Estimated by a model fitted to DFT

## SiC, N interstitial in charge state +3, 3C
ML-estimated r2SCAN results
rate-limiting migration barrier: 2.5 eV